Formula	Space group	Theory	Distance to the next valence band [eV]
triclinic FeB2S4O16	P-1	ML-r2SCAN+rVV10	0.998
monoclinic Ba3Sr2Ta2CN8	Cc	ML-r²SCAN	0.002
orthorhombic CaV2Se6	C222	ML-r²SCAN	0.232
orthorhombic SrCuO2Br	Cmcm	ML-r²SCAN	0.050
rhombohedral Fr3Cu3As2	R-3m	ML-r2SCAN+rVV10	0.021
orthorhombic AgPtIrS4	Imma	ML-r²SCAN	0.016
cubic K3TeF	Pm-3m	ML-r²SCAN	0.000
cubic Cs2LiLaF6	Fm-3m	ML-r²SCAN	0.000
YBi2P3Pb2S11	P-1	ML-r2SCAN+rVV10	0.022
orthorhombic ordered Si0.6Sn0.4O2	Cmm2	ML-r²SCAN	0.153
monoclinic C10H13LuO	P2_1	ML-r2SCAN+rVV10	0.001
Sr2O(WO4)	C2/m	ML-r²SCAN	0.226
tetragonal ZnSiP2	P-4m2	ML-r²SCAN	0.010
triclinic La4Zr3O12	P-1	ML-r²SCAN	0.011
monoclinic BiTa(P2O7)2	P2_1/c	ML-r²SCAN	0.000
monoclinic GeIrTe	P2_1/c	ML-r²SCAN	0.245